Estimates from a network trained on simulations for materials that may not exist (not first-principles results)

Task: estimate the ML-DFT (r2SCAN) result for a (010)-oriented surface of ZnSiAsP (Cc).
Answer: IP 5.54 eV

Task: estimate the ML-DFT (r2SCAN) result for the (201) surface of K4LiTi5F20 (Cmmm).
Answer: IP 3.31 eV

Task: estimate the ML-r²SCAN+rVV10 result for a (010)-oriented surface of Cs₃Sr₂US₆ (C2/m).
Answer: IP 3.30 eV

Task: estimate the ML-DFT (r2SCAN) result for the (01-12) surface of BaZn(CO3)2 (R-3).
Answer: IP 6.55 eV

Q: What does ML-r²SCAN+rVV10 give for the (221) surface of Na6SbH2I (Fm-3m)?
A: The IP is 3.09 eV.

Task: estimate the ML-r²SCAN+rVV10 result for a (011)-oriented surface of CaN₂O₂F₄ (P2₁/c).
Answer: IP 7.28 eV

Q: What does ML-DFT (r2SCAN) give for a (102)-oriented surface of Sn₄WSiO₉ (I4̄)?
A: The IP is 5.69 eV.

Q: What does ML-DFT (r2SCAN) give for a (010)-oriented surface of SmTiO₄ (C2/c) (remark: 4f levels left out)?
A: The IP is 6.94 eV.